Within ML-r²SCAN, MoTe3 [C2/m] is found to have a largest phonon band gap of 17 cm-1.